Estimates, from a fitted model

Columns: ML-estimated Debye temperature θ_D [K]; ML-estimated heat of formation [eV/atom]; ML-estimated atomic volume [Å³ per atom]
Pd14Mn2CsSe8S2, 202 -0.45 18.27
MoCd2Na3O6, 365 -1.80 12.55
Ir0.58Rh0.3528Ni0.0072Se2, 235 -0.43 18.87
Ni2TiCdSb2, 299 -0.46 18.49
Pt4Ca3, 234 -0.86 20.5
Zr5N4 (P63/mcm), 524 -1.76 13.25
CrP0.5Sb0.5 (P6_3/mmc), 403 -0.29 15.87
Fe2.92Ge1.02Te1.6S0.4, 221 -0.20 17.87
Pt2SnZr, 189 -0.96 17.77
PrSb12Ni4 (Im-3), 265 -0.32 22.9
Pr0.98Sb0.7938Sm0.0162Te1.21, 216 -1.37 30.0
HfNbLa, 169 -0.02 25.5
Ce2MgAg4, 170 -0.23 23.1
Sr3In4Cu8, 229 -0.20 20.6
Li3SiCo2SbO8, 538 -2.11 10.17
FeSb, 315 -0.08 17.70
K0.95Ni0.744Mn1.116S2, 251 -1.02 20.8
SnCrTe3, 181 -0.31 28.8
BaLaPO, 253 -2.42 25.6
CaCo1.23Fe0.77As2, 256 -0.62 16.81
ZrEu3Sb5, 199 -1.05 28.4
Ni2VLi3O6, 580 -2.06 9.29
N2H8SiC4O5 (P212121), 354 -0.80 9.25
CuYBaS3, 286 -1.96 23.0